Properties predicted by machine learning for possibly hypothetical materials (not first-principles results)

Zr₃Si (space group Pm3̄m); ML-DFT (r2SCAN); formation energy -0.40 eV/atom
Ge2OS (space group Pmc21); ML-r2SCAN and r2SCAN+rVV10; static dielectric constant 14.2
amorphous 49.3B₂O₃–41.8SiO₂–9TiO₂ (mol%); ML-r2SCAN with HSE06's shift (remark: a learned potential made the glass; this method failed a lab check); estimated Tauc gap 5.41 eV
CdTe (space group F4̄3m); ML-HSEsol (remark: without LO-TO splitting); highest zone-center phonon frequency 136 cm-1
AgBaC (space group C2/m), neutral V_C, C-rich limit; ML-DFT (r2SCAN); formation energy 2.00 eV
C6H6B2O4F2 (space group P-1); ML-r2SCAN+rVV10; hole mass 3.6 m_e
Pd₃CoRh₂Ti₃ (space group Pnma), (121)-oriented surface; ML-r2SCAN+rVV10; surface energy 2.36 J/m2
KDyS₂(0001)/Ba₃As₂O₈(0001) interface; ML-r2SCAN+rVV10 (remark: this method failed a lab check); work of separation 0.74 J/m²